Rough figures, taken from calculations and perturbed at random.

Evaluating the conduction offset (film less substrate) for zinc-blende ZnTe (110) grown on hexagonal MoSe2 (0001) with approximate r²SCAN+rVV10 with HSE06 band edges gives 0.7 eV.
Next is orthorhombic Al4CO4 (110) grown on hexagonal AlN (10-10), where approximate r²SCAN+rVV10 with HSE06 band edges puts the conduction offset (film less substrate) at -0.76 eV.
Approximate r²SCAN+rVV10 with HSE06 band edges predicts the conduction offset (film less substrate) for columbite MgNb2O6 (100) grown on HfO2 (011) [Pbca] to be -1.55 eV.
Next is tetragonal ZnSnAs2 (101) grown on hexagonal MoSe2 (0001), where approximate r²SCAN+rVV10 with HSE06 band edges puts the conduction offset (film less substrate) at about -0.31 eV.
With approximate r²SCAN+rVV10 with HSE06 band edges, the conduction offset (film less substrate) for orthorhombic AlGaN2 (100) [wurtzite (11-20)] grown on orthorhombic Ta3N5 (110) is about 2.1 eV.
Turning to SiC (110) [F-43m] grown on chalcopyrite CuAlTe2 (110), the approximate r²SCAN+rVV10 with HSE06 band edges conduction offset (film less substrate) amounts to about -1.1 eV.
For reference, the approximate r²SCAN+rVV10 with HSE06 band edges conduction offset (film less substrate) for orthorhombic Y3TaO7 (110) grown on rhombohedral GeSb2Te4 (0001) is 2.0 eV.
Approximate r²SCAN+rVV10 with HSE06 band edges conduction offset (film less substrate) for cubic PtP2 (110) grown on trigonal Si3N4 (10-10): about -3.0 eV.
Our approximate r²SCAN+rVV10 with HSE06 band edges estimate of the conduction offset (film less substrate) for I4/mmm Ba2SnO4(001) on P-4m2 InGaSb2(001) [zincblende (100)] is 1.24 eV.
The conduction offset (film less substrate) that approximate r²SCAN+rVV10 with HSE06 band edges assigns to Fd-3m La2Hf2O7(110) on Fm-3m PbTe(110) is about 2.08 eV.
Using approximate r²SCAN+rVV10 with HSE06 band edges, we find that the conduction offset (film less substrate) for wurtz-kesterite Ag2ZnSiS4 (010) grown on tetragonal Sr2TiO4 (110) is 0.8 eV.
Approximate r²SCAN+rVV10 with HSE06 band edges puts the conduction offset (film less substrate) for Pnma GeSe(100) on Immm LiC(112) at about -0.84 eV.
System: γ-Bi2MoO6 (110) grown on anti-PbCl2-type Cs2S (001); functional: approximate r²SCAN+rVV10 with HSE06 band edges; conduction offset (film less substrate): -1.62 eV.
